compound	theory	remark	work of separation W_sep [J m-2]
2L-AuTaSe3	ML-r2SCAN+rVV10	this method failed a lab check	0.331